# Estimates from a network trained on simulations for known or invented materials (not calculations)

Task: estimate the ML-r²SCAN+rVV10 result for I4/mmm La$_2$BiO$_2$(101) on top of Fm$\bar{3}$m CrN(100) (remark: this method failed a lab check).
Answer: interfacial work of separation 1.2 J/m2

Q: What does ML-r2SCAN give for Al$_{12}$Sn$_{21}$Te$_{43}$Se$_{24}$ glass (remark: a learned potential made the glass)?
A: The DC dielectric constant is 27.